Neural-network predictions:

Sb(0001)/Ca-terminated CaTiO₃(010) / ML-r²SCAN+rVV10 with HSE06 band edges / electron barrier: 2.4 eV
NaLiCa2Sc2Se4O2 (P1) / ML-r²SCAN / formation energy: -2.4 eV per atom
Os(0001) on BaF2(111) (fluorite structure) / ML-r²SCAN+rVV10 with HSE06 band edges / electron barrier: 3.7 eV
monoclinic BiSb₇Te₁₂ (C2/m, #12), sulfur replacing antimony / an ML model of the study of a defect (r²SCAN+rVV10, against HSE06's band edges) (remark: further charges may be stable) / defect's formation energy in mid-gap, under the growth that favours it: 1.2 eV
monoclinic Sr₂GeSe₄ (P2₁/m, #11) / ML-r²SCAN+rVV10 / hole mass: 0.7 m_e
triclinic Ba₃Cr₂MoO₁₂ (P1, #1) / ML-HSE06 with spin-orbit coupling where it matters, over all directions / electron effective mass: 14 electron masses
AlAs/ZnSe₁₋ₓTeₓ (x = 0.375) heterojunction, pseudomorphic on GaAs(001) / ML-HSE06 with spin–orbit coupling (remark: this method failed a lab check) / hole barrier from the first layer into the second: -0.2 eV
Zn0.5Cd0.5Se/InP on Ge(110) / ML-HSE06 with spin–orbit coupling (remark: this method failed a lab check) / hole barrier from the first layer into the second: -0.4 eV
tetragonal Ni₃PtGa₄ (P4/mmm, #123) / ML-r²SCAN / bulk modulus: 178 GPa
Cu2CdGeTe3S (Cm) / ML-r²SCAN+rVV10 / mean lattice thermal conductivity with one isotope of each element at 300 K by the Boltzmann equation in r2SCAN: 4 W/(m K)
Sr2Ca2Co4CuP6 (P3m1) / ML-r²SCAN / plasma frequency: 3.1 eV
BaSi2O2N2 (Pbcn), Tb on Ba's site, in the growth that favours it most / ML-r²SCAN with HSE06 band edges (remark: further charges may be stable) / formation energy with Fermi level in mid gap: 0.8 eV